Neural-network predictions for possibly hypothetical materials (not simulated directly)

Crystal & Symmetry & Method & Distance to the next conduction band [eV] \\
\hline
francium rubidium indium fluoride Fr2RbInF6 & Fm-3m, no. 225 & ML-r²SCAN & 2.8 \\